Machine-learning estimates, not calculations

Crystal  Symmetry  Case  Functional  Remark  Result
α-aluminum(III) oxide  R-3c  Be_i-Ta_Al  surrogate HSE06  shallow levels aren't counted  transition level above valence band (-1/-2) 7.49 eV
4H-carborundum  P63mc  Cl_i-V_C  ML-predicted HSE06  shallow levels aren't counted  transition level above valence band (+2/+1) 0.92 eV
C  Fd-3m  Au on C's site next to Bi on C's site  ML-HSE06  shallow levels aren't counted  transition level above valence band (+1/0) 0.83 eV
zircon (ZrSiO4)  -  Se_O-Be_Si  surrogate HSE06  shallow levels aren't counted  transition level above valence band (+4/+3) 0.6 eV
B4 zinc monoxide  -  Mo_Zn-Ag_Zn  estimated HSE06  shallow levels aren't counted  transition level above valence band (+2/+1) 1.13 eV
2H-WSe2  P63/mmc  Hf on W's site next to interstitial Cu  surrogate HSE06  shallow levels aren't counted  transition level above valence band (0/-1) 0.21 eV
zinc-blende SiGe  F-43m  P on Ge's site next to S on Ge's site, an ordered alloy  surrogate HSE06  shallow levels aren't counted  transition level above valence band (+2/+1) 0.27 eV
tetragonal germanium(IV) oxide  -  N_i-Ti_Ge  ML-estimated HSE06  shallow levels aren't counted  transition level above valence band (+2/+1) 1.04 eV
diamond cubic Si  Fd-3m  interstitial F next to interstitial Ni  ML-HSE06  shallow levels aren't counted  transition level above valence band (+1/-1) 0.73 eV
hexagonal lanthanum sesquioxide  -  Si_La-Li_La  ML-HSE06  shallow levels aren't counted  transition level above valence band (+2/+1) 0.56 eV
cuprite red copper oxide  -  O_i-Mn_i  ML-predicted HSE06  shallow levels aren't counted  transition level above valence band (+1/0) 0.75 eV
2H-aluminium nitride  -  Fe_Al-B_Al  ML-HSE06  shallow levels aren't counted  transition level above valence band (0/-1) 3.3 eV
rutile titanium(IV) oxide  P42/mnm  Zn_Ti-Ga_Ti  ML-HSE06  shallow levels aren't counted  transition level above valence band (+1/0) 0.32 eV
alpha-germanium  -  Cr_i-S_Ge  ML-HSE06  shallow levels aren't counted  transition level above valence band (+2/+1) 0.13 eV
zinc-blende AlAs  F-43m  N on As's site next to interstitial C  ML-predicted HSE06  shallow levels aren't counted  transition level above valence band (0/-1) 1.55 eV
tetragonal tin(II) oxide  -  Zn_Sn-S_O  ML-HSE06  shallow levels aren't counted  transition level above valence band (-1/-2) 0.56 eV
sinoite (disilicon dinitride oxide)  -  F_O-As_O  ML-estimated HSE06  shallow levels aren't counted  transition level above valence band (+2/+1) 0.59 eV
HfZrO4  Pc  C on Hf's site next to Ta on Zr's site, an ordered alloy  estimated HSE06  shallow levels aren't counted  transition level above valence band (+3/+2) 0.59 eV
hexagonal boron nitride  -  In_B-In_B  estimated HSE06  shallow levels aren't counted  transition level above valence band (+1/0) 0.86 eV
indium gallium zinc oxide  P2/m  W_In-P_Zn, ordered alloy structure  ML-estimated HSE06  shallow levels aren't counted  transition level above valence band (+5/+4) 1.62 eV
baddeleyite (zirconium(IV) oxide)  -  Cu_Zr-Cl_O  estimated HSE06  shallow levels aren't counted  transition level above valence band (0/-1) 1.83 eV
rhombohedral lanthanum aluminium oxide  R-3c  N_i-Zn_La  estimated HSE06  shallow levels aren't counted  transition level above valence band (-2/-3) 5.23 eV
zinc-blende gallium(III) antimonide  -  Si_Ga-C_Ga  ML-predicted HSE06  shallow levels aren't counted  transition level above valence band (+2/0) 0.39 eV
zinc-blende gallium monoarsenide  -  Cr_i-Zn_Ga  surrogate HSE06  shallow levels aren't counted  transition level above valence band (+1/0) 0.49 eV
B1 magnesium monoxide  -  Na_i-S_O  ML-HSE06  shallow levels aren't counted  transition level above valence band (+3/+1) 0.25 eV
m-hafnium(IV) oxide  -  Ta_Hf-Li_Hf  estimated HSE06  shallow levels aren't counted  transition level above valence band (-2/-3) 5.27 eV
beta-gallium sesquioxide  -  Si_O-As_Ga  ML-estimated HSE06  shallow levels aren't counted  transition level above valence band (+6/+4) 1.48 eV
tetragonal strontium titanium trioxide  I4/mcm  Fe_Ti-As_Sr  ML-HSE06  shallow levels aren't counted  transition level above valence band (+4/+3) 0.67 eV
HfSiO4  I41/amd  Fe on Si's site next to S on O's site  ML-estimated HSE06  shallow levels aren't counted  transition level above valence band (0/-1) 2.66 eV
hexagonal gallium mononitride  -  Se_N-Li_Ga  surrogate HSE06  shallow levels aren't counted  transition level above valence band (0/-1) 0.85 eV
CaF2  Fm-3m  Li on Ca's site next to O on F's site  surrogate HSE06  shallow levels aren't counted  transition level above valence band (0/-1) 3 eV
molybdenite (moly disulfide)  P63/mmc  Cr_i-Co_i  surrogate HSE06  shallow levels aren't counted  transition level above valence band (+2/+1) 0.59 eV